ML-r²SCAN+rVV10 with HSE06 band edges gives a Gd3NbO7(100)/CuInS2(110) junction (remark: 4f levels left out) a valence offset (film less substrate) of -2.47 eV.
ML-r²SCAN+rVV10 with HSE06 band edges gives a BaO(100)/MoSe2(0001) junction, coincidence cell 2 a valence offset (film less substrate) of 0.28 eV.
ML-r²SCAN+rVV10 with HSE06 band edges gives an As2Te3(201)/K2S3(100) junction a valence offset (film less substrate) of 0.68 eV.
ML-r²SCAN+rVV10 with HSE06 band edges gives a CdCl2(0001)/OsSb2(010) junction a valence offset (film less substrate) of -3.40 eV.
ML-r²SCAN+rVV10 with HSE06 band edges predicts that a HfS3(001)/LaOF(100) junction, coincidence cell 2 has a valence offset (film less substrate) of -0.59 eV.
ML-r²SCAN+rVV10 with HSE06 band edges predicts that a BaHfN2(001)/NiO(100) junction has a valence offset (film less substrate) of 0.88 eV.
ML-r²SCAN+rVV10 with HSE06 band edges gives a Ho2O2Se(0001)/CaZrO3(010) junction (remark: 4f levels left out) a valence offset (film less substrate) of 2.38 eV.
ML-r²SCAN+rVV10 with HSE06 band edges gives an InGaZnO4(11-20)/LiF(100) junction a valence offset (film less substrate) of 2.91 eV.
ML-r²SCAN+rVV10 with HSE06 band edges gives a Si(110)/CaHI(001) junction a valence offset (film less substrate) of 1.42 eV.
ML-r²SCAN+rVV10 with HSE06 band edges predicts that a LaCuOS(102)/MgTe(11-20) junction has a valence offset (film less substrate) of 0.50 eV.
ML-r²SCAN+rVV10 with HSE06 band edges gives a BaMg2Bi2(0001)/HfPdSn(110) junction a valence offset (film less substrate) of -0.10 eV.
ML-r²SCAN+rVV10 with HSE06 band edges predicts that a CaTiO3(001)/RbYS2(10-11) junction has a valence offset (film less substrate) of -1.54 eV.
ML-r²SCAN+rVV10 with HSE06 band edges predicts that R-3c In5Cl9(01-12) on Ibam SiSe2(110) has a valence offset (film less substrate) of -1.00 eV.
ML-r²SCAN+rVV10 with HSE06 band edges predicts that a MgO(100)/NaCl(100) junction has a valence offset (film less substrate) of 1.31 eV.
ML-r²SCAN+rVV10 with HSE06 band edges gives a trigonal La2O3(0001)/MgSiN2(100) junction a valence offset (film less substrate) of -1.08 eV.
ML-r²SCAN+rVV10 with HSE06 band edges predicts that a Ca2SiO4(100)/Ag2ZnSiS4(010) junction has a valence offset (film less substrate) of -1.09 eV.
ML-r²SCAN+rVV10 with HSE06 band edges gives Fm-3m Mg2Sn(110) on P312 SrGeTeO6(11-20) a valence offset (film less substrate) of 4.46 eV.
ML-r²SCAN+rVV10 with HSE06 band edges gives Fdd2 PdF4(110) on F-43m ZnS(110) a valence offset (film less substrate) of -1.30 eV.
ML-r²SCAN+rVV10 with HSE06 band edges gives a Bi4Te3(10-14)/BaSnO3(100) junction a valence offset (film less substrate) of 2.76 eV.
ML-r²SCAN+rVV10 with HSE06 band edges gives Fm-3m K2SiF6(111) on P63/m Si3N4(11-20) a valence offset (film less substrate) of -4.32 eV.
ML-r²SCAN+rVV10 with HSE06 band edges predicts that a PbS(111)/PrBr3(11-20) junction (remark: 4f levels left out) has a valence offset (film less substrate) of 3.68 eV.
ML-r²SCAN+rVV10 with HSE06 band edges predicts that a BaZnF4(010)/CuGaSe2(103) junction has a valence offset (film less substrate) of -4.20 eV.
ML-r²SCAN+rVV10 with HSE06 band edges predicts that an orthorhombic SrZrO3(101)/GeAsSe(001) junction has a valence offset (film less substrate) of -0.50 eV.
ML-r²SCAN+rVV10 with HSE06 band edges gives an Ac2O3(01-11)/BaSiO3(001) junction a valence offset (film less substrate) of 1.41 eV.